Rough figures, taken from calculations and perturbed at random.

According to approximate r²SCAN, the lowest energy found at a separation of 3.15 Å relative to the nearest-neighbor pair (charge state 0) for the ($\mathrm{Sc_{Si}}$ + $\mathrm{P_{C}}$) complex in 4H-SiC equals about -0.26 eV.
We report the approximate r²SCAN lowest energy found at a separation of 4.63 Å relative to the nearest-neighbor pair (charge state -3) for the ($\mathrm{N_{O}}$ + $\mathrm{Mg_{Zr}}$) complex in monoclinic ZrO$_2$ (P2$_1$/c) as -0.60 eV.
In the case of Na in an interfacial interstitial site of the Si$_{0.5}$Ge$_{0.5}$/Si(110) heterostructure (impurity sheet density 1.19×10¹⁴ cm⁻²) (remark: the alloy is an ordered stand-in), the dopant segregation energy (interface minus Si bulk) from approximate HSE06 is about -0.3 eV.
The approximate r2SCAN+rVV10 with HSE06 band edges number for the CBO (GdScO$_3$ relative to BAs) of orthorhombic GdScO$_3$ (001) deposited on cubic BAs (110) (remark: 4f levels left out) is -0.2 eV.
Property: φ$_{Bp}$; system: crystalline TaV on amorphous HfO2 with 4.5 O/nm² between them (remark: a learned potential made the glass; doubtful); approximate r2SCAN with HSE06 band edges value: 3.47 eV.
Checked the approximate r²SCAN (−/2−) CTL above the VBM for the ($\mathrm{Ga_{Si}}$ + $\mathrm{Al_{Si}}$) complex in α-quartz SiO$_2$ (P3$_2$21) and got 2.95 eV.
[approximate r²SCAN] The metastable (2+/+) CTL above the VBM for the ($\mathrm{Nb_{Zr}}$ + $\mathrm{C_{O}}$) complex in monoclinic ZrO$_2$ is about 2.00 eV.
Density functional theory with approximate HSE06 + spin-orbit coupling puts the CBO (In$_{0.625}$Al$_{0.375}$P relative to Al$_{0.375}$Ga$_{0.625}$As) for Al0.375Ga0.625As/In0.625Al0.375P on GaAs(001) at 0.28 eV.
Question: For zinc interstitial migration in zinc-blende AlAs (q = +2), what is the E$_{mig}$ for 3D diffusion in approximate HSE06? Answer: about 0.59 eV.
The approximate r²SCAN prediction for the association energy (($\mathrm{P_{In}}$-$\mathrm{Vac_{In}}$)$^{•}$ formed from $\mathrm{P_{In}}^{••}$ + $\mathrm{Vac_{In}}$′, isolated defects minus complex) of the ($\mathrm{Vac_{In}}$ + $\mathrm{P_{In}}$) complex in zinc-blende InP (remark: P_In–v_In(+1) can rearrange into a lower defect; P_In–v_In can rearrange into a lower defect; v_In can rearrange into a lower defect) is about 1.2 eV.
[approximate HSE06] The association energy (E$_F$ at the CBM, isolated defects minus complex) for the ($\mathrm{Sn_{Zn}}$ + $\mathrm{In_{Zn}}$) complex in wurtzite ZnO (P6$_3$mc) is about 0.00 eV.
Based on approximate r²SCAN, the segregation energy at the most favourable site for the B impurity in Co at T = 700 K is estimated at about -2.21 eV.
The approximate r2SCAN+rVV10 value of the ideal work of separation for C2/m CuAl(001) on I4/mmm TiAl3(001) is about 2.68 J/m^2.
The approximate r²SCAN data give the VBO (In$_{0.5}$Al$_{0.5}$As relative to In$_{0.5}$Ga$_{0.5}$As) for the interface of In0.5Al0.5As on In0.5Ga0.5As(001) as about -0.2 eV.
The approximate r²SCAN functional places the 3D migration energy E$_m$ (upper bound) for $\mathrm{Vac_{Hf}}$-mediated $\mathrm{Zr_{Hf}}$ diffusion in polar orthorhombic HfO$_2$ (q = -4) (remark: The r2SCAN search in 96 sites also met a path whose top is at only about 2.3 eV) at 4.4 eV.
In this work, the (2+/+) CTL above the VBM for the ($\mathrm{N_{O}}$ + $\mathrm{F_{O}}$) complex in hexagonal La$_2$O$_3$ (P$\bar{3}$m1) (remark: F_O–N_O(+2) has rearranged away from the named sites; the host may rearrange around F_O–N_O(+2); F_O–N_O(+1) is lower with its parts further apart) at the approximate HSE06 level is 1.86 eV.
For a system consisting of Sc_Al, Sc_Ga or Sc_In at the In$_{0.5}$Al$_{0.5}$P/In$_{0.5}$Ga$_{0.5}$P(001) interface (impurity sheet density 1.55×10¹⁴ cm⁻²), the approximate HSE06 energy to transfer the dopant from the In$_{0.5}$Ga$_{0.5}$P interior to the interface is about 0.0 eV.
We consider the ($\mathrm{Vac_{S}}$ + $\mathrm{Vac_{S}}$) complex in cubic ZnS, for which the approximate HSE06 metastable (4+/3+) CTL below the CBM is about 2.48 eV.
